These calculated values have been blurred a little, so none is exact

| Formula | Symmetry | Case | Method | Remark | Result |
|---|---|---|---|---|---|
| YF3 | Pnma | Ni interstitial carrying total charge 0, orthorhombic | approximate r2SCAN | - | diffusion barrier (along [0 1 0]) 0.87 eV |
| bulk 2H-WS2 | - | chlorine substituting for sulfur next to an oxygen atom occupying a sulfur site | approximate HSE06 | - | stabilization energy of the pair in Cl_S(0) + O_S(0) → Cl_S–O_S(0) 0.09 eV |
| 4H-SiC | - | Cl_C-Ga_Si complex | approximate HSE06 | - | stabilization energy of the pair in Cl_C(+2) + Ga_Si(-1) → Cl_C–Ga_Si(+1) 1.62 eV |
| m-HfO2 | - | 1NN complex of a single Ba atom replacing Hf with the La_Hf substitutional defect | approximate HSE06 | - | binding energy when E_F lies at mid-gap -0.02 eV |
| HfZrO4 | Pc | yttrium atom occupying a zirconium site paired with a missing oxygen atom, an ordered alloy | approximate HSE06 | - | charge-conserving binding energy for Y_Zr(0) + v_O(+2) → Y_Zr–v_O(+2) 0.59 eV |
| α-quartz GeO2 | P3121 | first-neighbour pair formed by Si substituting for Ge and the F_O substitutional defect | approximate HSE06 | - | energy gain upon F_O(+1) + Si_Ge(0) → F_O–Si_Ge(+1) 0.42 eV |
| rhombohedral LaAlO3 | - | oxygen vacancy beside substitutional magnesium on the aluminum sublattice | approximate HSE06 | - | fixed-charge binding energy (q = +2) 0.49 eV |
| α-quartz SiO2 | - | C_Si-Na_i complex | approximate HSE06 | C_Si–Na_i can rearrange into a lower defect | +1/0 ionization level above the VBM 5.64 eV |
| cubic Y2O3 | Ia-3 | N at an O site paired with a missing O atom | approximate HSE06 | N_O–v_O(+5) may not be converged | complex binding energy, N_O(+3) + v_O(+2) → N_O–v_O(+5) -1.13 eV |
| zinc-blende BN | - | C substituting for N with C at a site normally held by N as its nearest neighbour | approximate HSE06 | - | stabilization energy of the pair in C_N(0) + C_N(+1) → C_N–C_N(+1) 1.29 eV |
| wurtzite GaN | P63mc | Zn-on-Ga substitution as a nearest neighbour of the Fe_Ga substitutional defect | approximate HSE06 | - | complex binding energy, Fe_Ga(0) + Zn_Ga(0) → Fe_Ga–Zn_Ga(0) 0.44 eV |
| θ-Al2O3 | - | F on O's site next to a vacancy of O | approximate HSE06 | - | +3/+1 level, VBM-referenced 2.4 eV |
| bixbyite Sc2O3 | - | nearest-neighbor pair of silicon replacing a scandium atom and magnesium at a scandium site | approximate HSE06 | - | energy lowering upon pairing, Mg_Sc(0) + Si_Sc(+1) → Mg_Sc–Si_Sc(+1) 0.85 eV |
| diamond cubic Si | Fd-3m | Zn_Si-Ni_i pair | approximate HSE06 | - | stabilization energy of the pair in Zn_Si(-1) + Ni_i(0) → Zn_Si–Ni_i(-1) 0.72 eV |
| wurtzite AlN | P63mc | C on N's site next to C on N's site | approximate HSE06 | C_N–C_N(+3) may not be converged | fixed-charge binding energy (q = +3) 3.14 eV |
| MoS2 | - | 0 state of interstitially diffusing Si, bulk 2H | approximate r2SCAN | - | energy barrier for diffusion (excluding formation) (within the (0 0 1) plane) 1.16 eV |